Learned estimates of DFT results for possibly hypothetical materials (not calculations):

At the ML-r2SCAN+rVV10 with HSE06 band edges level, a fcc Cu (100)/rhombohedral Bi2GeTe4 (0001) stack (remark: this method failed a lab check) shows an electron barrier of -0.46 eV.
At the ML-r2SCAN+rVV10 with HSE06 band edges level, an orthorhombic Ru2Si (010)/cubic ZnAl2O4 (100) stack (remark: this method failed a lab check) shows an electron barrier of 2.35 eV.